Rough figures, taken from calculations and perturbed at random.

Within the approximate dielectric-dependent hybrid+SOC approximation, the ΔEv (first layer relative to the second layer) for the Ca₀.₅Pb₀.₅SnO₃–LaGaO₃ heterointerface grown on BaTiO₃(001) takes the value 0.9 eV.
Modelling the Zn₀.₈₁₂₅Mg₀.₁₈₇₅S₀.₁₈₇₅Te₀.₈₁₂₅–ZnTe heterointerface grown on ZnTe(110) with approximate HSE06+SOC, one finds that the ΔEv (first layer relative to the second layer) is -0.43 eV.
The short answer is that the approximate HSE06+SOC ΔEv (first layer relative to the second layer) for the Al₀.₈₇₅Ga₀.₁₂₅As₀.₀₆₂₅Sb₀.₉₃₇₅–GaAsSb (Sb content 81.25%) heterointerface grown on InAs(001) is about -0.1 eV.
For the PbGeO₃–CaTiO₃ heterointerface grown on CaTiO₃(001), the ΔEv (first layer relative to the second layer) at the approximate dielectric-dependent hybrid+SOC level of theory is 0.92 eV.
Based on approximate HSE06+SOC, the ΔEv (first layer relative to the second layer) for the ZnCdSe (Zn content 43.75%)–Hg₀.₅Zn₀.₅S₀.₅Se₀.₅ heterointerface grown on InP(001) is estimated at -0.08 eV.
Approximate HSE06+SOC | Ge/ZnSe on Ge(110) | ΔEv (first layer relative to the second layer) | about 1.77 eV
Entry for the AlSb–InGaSb (In content 43.75%) heterointerface grown on AlSb(001): approximate HSE06+SOC ΔEv (first layer relative to the second layer) = about -0.61 eV.
Approximate HSE06+SOC | the InAlAs (In content 31.25%)–InP heterointerface grown on AlAs₀.₆₂₅Sb₀.₃₇₅(001) | ΔEv (first layer relative to the second layer) | 0.21 eV
For the ΔEv (first layer relative to the second layer) of the β-Al₀.₂₅In₀.₅Ga₁.₂₅O₃–β-(In₀.₁₂₅Ga₀.₈₇₅)₂O₃ heterointerface grown on β-In₀.₂₅Ga₁.₇₅O₃(2̄01) (remark: this method failed a lab check: barrier for holes), approximate dielectric-dependent hybrid+SOC yields about 0.40 eV.
The approximate HSE06+SOC prediction for the ΔEv (first layer relative to the second layer) of the ZnSSe (Se content 62.5%)–Al₀.₈₇₅Ga₀.₁₂₅P₀.₆₈₇₅Sb₀.₃₁₂₅ heterointerface grown on Ge(110) is about -1.0 eV.
The approximate HSE06+SOC data give the ΔEv (first layer relative to the second layer) for the InAlAs (In content 43.75%)–AlAs heterointerface grown on In₀.₁₂₅Ga₀.₈₇₅As(001) as about 0.34 eV.
[approximate HSE06+SOC] The ΔEv (first layer relative to the second layer) for In0.0625Ga0.9375As0.8125P0.1875/Al0.125Ga0.875As on GaAs(001) is -0.04 eV.
[approximate dielectric-dependent hybrid+SOC] The ΔEv (first layer relative to the second layer) for the Ba₀.₅Ca₀.₅Zr₀.₂₅Sn₀.₇₅O₃–PbZr₀.₅Ti₀.₅O₃ heterointerface grown on PbZr₀.₅Ti₀.₅O₃(001) is about -1.6 eV.
The ΔEv (first layer relative to the second layer) for the HgCdSe (Hg content 18.75%)–InAsSb (Sb content 25%) heterointerface grown on GaSb(110), according to approximate HSE06+SOC, is -0.62 eV.
Approximate HSE06+SOC ΔEv (first layer relative to the second layer) for the AlGaAs (Al content 43.75%)–AlAs heterointerface grown on GaAs(001): 0.46 eV.
As for the In₀.₈₁₂₅Al₀.₁₈₇₅As₀.₀₆₂₅P₀.₉₃₇₅–In₀.₆₈₇₅Ga₀.₃₁₂₅As₀.₁₂₅P₀.₈₇₅ heterointerface grown on GaAs(110), the ΔEv (first layer relative to the second layer) with approximate HSE06+SOC comes out at -0.3 eV.
